Within ML-r²SCAN+rVV10, As3 P1 Sn3 (space group #199) is found to have an electron band mass of 0.138 m_0.

Within ML-r²SCAN, Ag3 F7 Sn1 (space group #8) is found to have an electron band mass of 0.51 m_0.